Zr3Mn2Ga (space group Ima2) | ML-DFT (r2SCAN) | reflectance (650 nm) 56.8 %
TlRh3O6 (space group Cmcm) | ML-DFT (r2SCAN) | sunlight absorbed by an opaque piece 70.0 %